Within ML-r²SCAN, the VRh₃/N-terminated diamond(001) metal-semiconductor junction is found to have an areal energy density of the interface of 3.41 J/m^2.
the lead titanate–silver tantalate heterointerface on KNbO₃(001) was studied in an ML model of a dielectric-dependent hybrid + spin-orbit coupling (remark: this method failed a lab check), where its valence band offset (PbTiO₃ relative to AgTaO₃) equals 0.53 eV.
Within ML-r²SCAN, La₅Au₁₅O₄ (P4₂/m, no. 84) is found to have a modulus of rigidity of 24.7 GPa.
CeYPaO₆ (Cmmm, no. 65) was studied in ML-HSE06, on the structure from r2SCAN, where its high-frequency dielectric constant equals 4.94.
Interstitial H in Rb2Pd3Se4 (Fddd) was studied in ML-r2SCAN+rVV10 with HSE06 band edges (remark: further charges may be stable), where its (+1/0) CTL above the VBM equals 0.90 eV.
a (110)-oriented scandium arsenate surface (I4₁/amd, no. 141) (from the bulk band edges) was studied in ML-r²SCAN, where its valence band maximum below the vacuum level equals 8.57 eV.
Within ML-r2SCAN+rVV10 with HSE06 band edges, substitutional Mg on the Er site in CsErCdSe₃ (Cmcm, no. 63) (remark: further charges may be stable; 4f levels left out) is found to have a (0/-1) CTL above the VBM of 0.57 eV.
Within ML-r²SCAN, the HfSn/zinc telluride (110) metal-semiconductor junction is found to have an areal energy density of the interface of 0.50 J/m^2.
Substitutional Mg on the Sc site in scandium oxychloride (Pmmn, no. 59) was studied in ML-DD-RSH-CAM (remark: further charges may be stable), where its (0/-1) CTL above the VBM equals 1.94 eV.
Within ML-r²SCAN, a (301)-oriented IrCu₈ surface (I4/mmm, no. 139) is found to have an adsorption energy E_ads of O at the r2SCAN level of 0.50 eV.
Within ML-r2SCAN+rVV10 with HSE06 band edges, the cubic aluminum arsenide (110)/rhombohedral ZnPdF₆(123̄2) heterojunction is found to have a valence band offset (AlAs relative to ZnPdF₆) of 2.69 eV.
Within ML-r2SCANh, Cs4BaP6O18 (P1) is found to have a formation energy of -2.56 eV/atom.